ML-r2SCAN+rVV10 gives 2L-ThTe2 (remark: this method failed a lab check) a separation energy per unit area of 0.255 J/m2.

ML-r2SCAN+rVV10 predicts that 2L-NbReTe4 (remark: this method failed a lab check) has a separation energy per unit area of 0.347 J/m2.

ML-r2SCAN+rVV10 gives 2L-TaGeTe4 (remark: this method failed a lab check) a separation energy per unit area of 0.348 J/m2.

ML-r2SCAN+rVV10 gives bilayer LiNH3I (remark: this method failed a lab check) a separation energy per unit area of 0.272 J/m2.

ML-r2SCAN+rVV10 predicts that 2L-CrCu2S4 (remark: this method failed a lab check) has a separation energy per unit area of 0.321 J/m2.

ML-r2SCAN+rVV10 gives 2L-PtS (remark: this method failed a lab check) a separation energy per unit area of 0.544 J/m2.

ML-r2SCAN+rVV10 predicts that 2L-NaTi2O4(OH) (remark: this method failed a lab check) has a separation energy per unit area of 0.502 J/m2.

ML-r2SCAN+rVV10 gives bilayer SiI (remark: this method failed a lab check) a separation energy per unit area of 0.207 J/m2.

ML-r2SCAN+rVV10 gives 2L-NaTaI6 (remark: this method failed a lab check) a separation energy per unit area of 0.224 J/m2.

ML-r2SCAN+rVV10 predicts that 2L-Ge2S (remark: this method failed a lab check) has a separation energy per unit area of 0.334 J/m2.

ML-r2SCAN+rVV10 gives 2L-Fe(OH)2 (remark: this method failed a lab check) a separation energy per unit area of 0.590 J/m2.

ML-r2SCAN+rVV10 predicts that bilayer YOBr (remark: this method failed a lab check) has a separation energy per unit area of 0.242 J/m2.

ML-r2SCAN+rVV10 predicts that 2L-Sb2Se3 (remark: this method failed a lab check) has a separation energy per unit area of 0.302 J/m2.

ML-r2SCAN+rVV10 predicts that 2L-CoSb2O3Br2 (remark: this method failed a lab check) has a separation energy per unit area of 0.251 J/m2.

ML-r2SCAN+rVV10 predicts that 2L-ZrTiTe4 (remark: this method failed a lab check) has a separation energy per unit area of 0.343 J/m2.

ML-r2SCAN+rVV10 predicts that Nb2CGe2 (1T polytype, 2 layers) (remark: this method failed a lab check) has a separation energy per unit area of 0.424 J/m2.

ML-r2SCAN+rVV10 predicts that Os2BS2 (1T polytype, 2 layers) (remark: this method failed a lab check) has a separation energy per unit area of 0.425 J/m2.

ML-r2SCAN+rVV10 gives 2L-ThS2 (remark: this method failed a lab check) a separation energy per unit area of 0.353 J/m2.

ML-r2SCAN+rVV10 predicts that 2L-ZnS (remark: this method failed a lab check) has a separation energy per unit area of 0.356 J/m2.

ML-r2SCAN+rVV10 predicts that bilayer Ni2SbSe2 (remark: this method failed a lab check) has a separation energy per unit area of 0.492 J/m2.

ML-r2SCAN+rVV10 gives bilayer SbS2 (remark: this method failed a lab check) a separation energy per unit area of 0.318 J/m2.

ML-r2SCAN+rVV10 predicts that 2L-HfGeSe4 (remark: this method failed a lab check) has a separation energy per unit area of 0.310 J/m2.

ML-r2SCAN+rVV10 predicts that 2L-CdI2O6 (remark: this method failed a lab check) has a separation energy per unit area of 0.789 J/m2.

ML-r2SCAN+rVV10 gives bilayer LiSnTaO3F(OH) (remark: this method failed a lab check) a separation energy per unit area of 0.595 J/m2.

ML-r2SCAN+rVV10 gives bilayer NbS2Br2 (remark: this method failed a lab check) a separation energy per unit area of 0.224 J/m2.

ML-r2SCAN+rVV10 gives 2L-Nb3RhSe8 (remark: this method failed a lab check) a separation energy per unit area of 0.356 J/m2.

ML-r2SCAN+rVV10 predicts that 2L-YCI (remark: this method failed a lab check) has a separation energy per unit area of 0.238 J/m2.

ML-r2SCAN+rVV10 predicts that bilayer CrOBr (remark: this method failed a lab check) has a separation energy per unit area of 0.251 J/m2.

ML-r2SCAN+rVV10 predicts that 2L-NbCo2Te2 (remark: this method failed a lab check) has a separation energy per unit area of 0.379 J/m2.

ML-r2SCAN+rVV10 gives 2L-TaTe4Br (remark: this method failed a lab check) a separation energy per unit area of 0.300 J/m2.

ML-r2SCAN+rVV10 predicts that bilayer TiNbS4 (remark: this method failed a lab check) has a separation energy per unit area of 0.349 J/m2.

ML-r2SCAN+rVV10 gives bilayer TaNb2Te3 (remark: this method failed a lab check) a separation energy per unit area of 0.394 J/m2.